# Predictions of a model fitted to DFT for possibly hypothetical materials

At the ML model of the study of adsorption in HSE06+D4 (starting from r²SCAN's structures) level, the (011) surface of SrHfO3 (P212121) shows an adsorption energy of OH by HSE06+D4 of 0.90 eV.

At the ML-r2SCAN level, the (001) facet of TaTiBMoN₂ (P4/nmm, no. 129) shows an adsorption energy of F by r2SCAN of -1.55 eV.

According to ML-RPBE, the (100) facet of ZrMn₂C (Cmmm, no. 65) has an adsorption energy of H by RPBE of -0.84 eV.

According to an ML model of the study of adsorption in HSE06+D4 (starting from r²SCAN+rVV10's structures), the (111) surface of Pb3SnSe4 (P42/nmc) has an adsorption energy of S by HSE06+D4 of 0.45 eV.

According to ML-RPBE, the (101̄) facet of IrPtP (P2₁/c, no. 14) has an adsorption energy of H by RPBE of -0.37 eV.

At the ML-r2SCAN level, the (105) facet of Te₄Pd₅ (I4/mmm, no. 139) shows an adsorption energy of OOH by r2SCAN of 4.19 eV.

According to ML-BEEF-vdW, on RPBE's structures, the (110) facet of FeNi (Pm3̄m, no. 221) has an adsorption energy of C by BEEF-vdW of 2.04 eV.

According to an ML model of the study of adsorption in HSE06 (starting from r²SCAN's structures), the (100) facet of Y₃InN₄ (Pm3̄m, no. 221) has an adsorption energy of OH by HSE06 of 0.09 eV.

At the ML model of the study of adsorption in HSE06 (starting from r²SCAN's structures) level, the (112) facet of Ti₃Zn₇ (P4̄m2, no. 115) shows an adsorption energy of H by HSE06 of -0.91 eV.

At the ML-RPBE level, the (110) facet of Sc₂SnO₅ (Cmcm, no. 63) shows an adsorption energy of O by RPBE of 2.81 eV.

According to ML-r2SCAN, the (010) facet of Ca₂Co₃Sn₅ (C2/c, no. 15) has an adsorption energy of F by r2SCAN of -1.92 eV.

According to ML-RPBE, the (001) facet of CoB₂ (Pmmn, no. 59) has an adsorption energy of S by RPBE of -1.36 eV.

According to ML-r2SCAN, the (001) facet of ScRuSb (P4/nmm, no. 129) has an adsorption energy of H by r2SCAN of 0.21 eV.

According to an ML model of the study of adsorption in HSE06 (starting from r²SCAN's structures), the (110) surface of Fe4CoIr3 (Im-3m) has an adsorption energy of Cl by HSE06 of -1.45 eV.

At the ML model of the study of adsorption in HSE06 (starting from r²SCAN's structures) level, the (010) facet of Ta₁₈Nb₃Al₂Ni (Cmmm, no. 65) shows an adsorption energy of S by HSE06 of -3.48 eV.

According to ML-RPBE, the (100) facet of ordered Ba₀.₅Sr₁.₅SiO₄ (P2₁, no. 4) has an adsorption energy of N by RPBE of 2.27 eV.

According to ML-BEEF-vdW, on RPBE's structures, the (100) surface of V4Se2As (I4/mmm) has an adsorption energy of H by BEEF-vdW of -0.16 eV.

At the ML-RPBE level, the (110) facet of ScPd₄Si₂ (Pnnm, no. 58) shows an adsorption energy of N by RPBE of -0.38 eV.

According to an ML model of the study of adsorption in HSE06 (starting from r²SCAN's structures), the (110) facet of ordered LaIr₂Sn₀.₅Ge₁.₅ (P4̄m2, no. 115) has an adsorption energy of F by HSE06 of -1.41 eV.

According to ML-r2SCAN, the (111) facet of Mg₈Ni₂In₃ (Cmmm, no. 65) has an adsorption energy of F by r2SCAN of -2.37 eV.

According to ML-r2SCAN, the (110) facet of ordered Sb₅Te₃.₅Se₃.₅ (Fm3̄m, no. 225) has an adsorption energy of CH3 by r2SCAN of 0.93 eV.

At the ML-RPBE level, the (001) facet of Cu₂CoTe₃ (Pmmn, no. 59) shows an adsorption energy of H by RPBE of 0.50 eV.

At the ML-RPBE level, the (010) facet of MgVB₃ (Cmcm, no. 63) shows an adsorption energy of CO by RPBE of -1.19 eV.

At the ML-RPBE level, the (001) facet of Ti₆TaRh₂ (C2/m, no. 12) shows an adsorption energy of CO by RPBE of -3.16 eV.

According to an ML model of the study of adsorption in HSE06+D4 (starting from r²SCAN+rVV10's structures), the (001) facet of Ca₃₁Ag₉ (P1, no. 1) has an adsorption energy of O by HSE06+D4 of -2.84 eV.

According to ML-RPBE, the (100) facet of CdMn₄S₅ (I4/m, no. 87) has an adsorption energy of H by RPBE of 1.03 eV.

At the ML model of the study of adsorption in HSE06 (starting from r²SCAN's structures) level, the (110) facet of C5A3 (Ca₅Al₆O₁₄) shows an adsorption energy of H by HSE06 of 0.78 eV.

According to an ML model of the study of adsorption in HSE06 (starting from r²SCAN+rVV10's structures), the (110) facet of maslovite (BiPtTe) has an adsorption energy of H by HSE06 of -0.23 eV.

At the ML model of the study of adsorption in HSE06+D4 (starting from r²SCAN's structures) level, the (401̄) facet of CoPd₄Pt (C2/m, no. 12) shows an adsorption energy of H by HSE06+D4 of -0.73 eV.

At the ML-RPBE level, the (011) facet of Sr₅YbInAu₁₄ (Imm2, no. 44) shows an adsorption energy of H by RPBE of -0.01 eV.

According to an ML model of the study of adsorption in HSE06+D4 (starting from r²SCAN's structures), the (001) surface of Ba2MoN3 (Cmce) has an adsorption energy of H by HSE06+D4 of -0.79 eV.

According to an ML model of the study of adsorption in HSE06+D4 (starting from r²SCAN's structures), the (201) surface of Bi2TiO5 (Pnma) has an adsorption energy of OH by HSE06+D4 of 1.67 eV.